Surrogate-model predictions

The O_Co-V_Co pair in fluorite-type CoSi2 was studied in estimated r2SCAN, where its diffusion barrier equals 2.88 eV.

Within ML-predicted r2SCAN meta-GGA, migration of the vanadium interstitial in orthorhombic HfO₂ in Pca2₁ (polar orthorhombic, +3 charge state) is found to have a migration barrier of 2.55 eV.

Within surrogate HSE06, Mg_C bound to a nearest-neighbour C vacancy, q = -2 in 4H-SiC is found to have a rate-limiting migration barrier of 4.4 eV.

Pt(i)^0 in Sc2O3 (bixbyite) was studied in ML-predicted r2SCAN, where its migration energy equals 1.55 eV.

Within surrogate HSE06, I(i)^+1 in MgO in Fm-3m (rock-salt) is found to have a rate-limiting migration barrier of 1.76 eV.

Vacancy-assisted Br on O sites (with V_O) in the +3 charge state in LiTaO3 (rhombohedral) was studied in ML-estimated HSE06, where its activation energy for migration equals 2.16 eV.

Within ML-estimated r2SCAN, vacancy-mediated Hf diffusion in ZnTe in F-43m (zinc-blende, on Zn's site, paired with a vacancy of Zn, charge 0) is found to have a migration barrier of 1.46 eV.

Within ML-r2SCAN, S_N–V_N pair with charge -2 in Si2N2O (orthorhombic) is found to have a hopping barrier for long-range diffusion of 4.58 eV.